Mn5(VO4)3Cl (P63/m) / ML-r²SCAN+U shifted to the HSE06 gap / refractive index at 589 nm (along c): 2.23
Ba2Cd3CaZn2Si4O16 (Pm) / ML-r²SCAN shifted to the HSE06 gap / refractive index at 589 nm (along c): 1.80